Estimates, from a fitted model

For each compound: ML-estimated lattice constant a [Å]; ML-estimated incompressibility [GPa]; ML-estimated Young's modulus [GPa]
Hg3PI4O (space group P63mc) = 9.71, 14.2, 16.6
NdSmS2O (space group P4/nmm) = 4.870, 91, 107
ordered Ti2Al0.5Ga0.5C (space group P-6m2) = 3.080, 149, 268
Rb2Mn2Mg3F12 (space group P213) = 7.15, 68, 86
Sr11Pb10 (space group I4/mmm) = 5.003, 31.0, 44.1
KLuF4 (space group Fm-3m) = 6.35, 52, 63
Ti0.7Sn0.3O2 (space group P42/mnm) = 4.552, 209, 286
NaIn0.7Ga0.3Te2 (space group I4/mcm) = 8.68, 21.6, 28.3
TiInCuC (space group F-43m) = 3.410, 138, 166
CeIn2Ag9 (space group P4/mbm) = 8.22, 82, 79
NdSiTi (space group P4/nmm) = 4.093, 74, 114
VSn (space group P4/mmm) = 4.614, 105, 166
La2Hf0.1Zr1.9O7 (space group Fd-3m) = 11.23, 165, 222
SrMg2(SO4)3 (space group P63/m) = 7.42, 55, 84
Cs4Al3Pd3IO12 (space group P-43n) = 7.74, 42.0, 51
Y3AlCl (space group Pm-3m) = 5.361, 58, 86
SrO4Ir2 (space group P4/ncc) = 8.44, 160, 138
Mn1.19Pt2.81 (space group Pm-3m) = 3.724, 217, 232
VTe1.63S0.37 (space group P63/mmc) = 3.671, 40.1, 40.5
Tb2.1Y0.9AlN0.905O0.1 (space group Pm-3m) = 4.752, 93, 165
TiMn (space group P4/nmm) = 3.138, 125, 156
Pr3CdN (space group Pm-3m) = 4.859, 70, 103
EuTiAl11 (space group I4/mmm) = 11.21, 80, 123
CaFe2Pd (space group P63/mmc) = 5.299, 83, 95